Estimates, from a fitted model

For each compound: ML-estimated Debye temperature [K]; ML-estimated hardness [GPa]; ML-estimated atomic volume [Å³]; ML-estimated shear modulus [GPa]
InP0.92Sb0.08: 290, 4.6, 26.0, 32.3
CeHfNb: 160, 2.0, 24.4, 25.2
CaGePt3 (P4/nmm, tetragonal): 220, 4.6, 17.98, 47.7
PbC2O6: 280, 3.2, 12.62, 20.1
Bi0.49PdPb1.51 (I4/mcm): 160, 2.2, 23.8, 21.6
Ta5Sn2Al: 280, 7.7, 18.10, 80
HfCu: 250, 3.6, 16.91, 49.3
CoNi2Te2 (P21/m): 230, 2.9, 17.44, 29.3
KI3S2 (C2/m, monoclinic): 120, 0.52, 36.2, 5.3
YCoCu4: 330, 5.6, 14.37, 48.1
Cs3P11: 160, 2.2, 31.1, 7.3
LuIr2Sn: 260, 6.1, 17.45, 70
Pt5TlNb: 240, 3.1, 16.13, 72
ZrVTaNbHf: 210, 3.9, 19.21, 39.2
Ni2AgSe2: 220, 1.5, 16.81, 27.1
CeAl2Ge2: 290, 4.3, 22.0, 37.6
AgCs2Ge7: 190, 3.0, 28.0, 16.4
LaNi2P0.6Ge1.4: 330, 5.4, 16.69, 50
Ca3Fe2(MoO4)3: 480, 7.6, 12.12, 58
SrPtAl3: 320, 5.6, 20.2, 44.6
Ca0.64Sr0.36WO4: 330, 4.3, 13.43, 37.6
Eu0.19Ce0.81Pd3P: 220, 4.5, 17.47, 42.3
EuFePO0.96F0.04: 340, 5.7, 16.36, 53
TiNbO: 500, 10, 13.04, 104